Surrogate-model predictions

Compound	Theory	Remark	Separation work [J/m^2]
Pm-3m Ti3AlN(100) on I-4 InPS4(100)	surrogate r2SCAN+rVV10	this method failed a lab check: work of separation	2.3
TiSi2(010) (Fddd)/PrOI(001) (P4/nmm) junction	surrogate r2SCAN+rVV10	this method failed a lab check: work of separation	0.3